Si₀.₆₃Ba₀.₂₅B₀.₁₂O₁.₃₆N₀.₂₂ glass
functional: ML-r2SCAN+rVV10
remark: a learned potential made the glass
⟨CN_cation⟩: 4.7

Sn₄₆Ge₃₈S₁₆ glass
functional: ML-r2SCAN+rVV10
remark: a learned potential made the glass
average coordination number: 4

Sr₂PdSn₂ (C2/m, No. 12)
functional: ML-DFT (r2SCAN)
remark: probably metallic, and in good metals electrons carry most of the heat
κ_L,min: 0.45 W/m·K

Ti₃CoPt₂In₂Al (Amm2, No. 38)
functional: ML-DFT (r2SCAN)
Pugh ratio (K/G): 2.2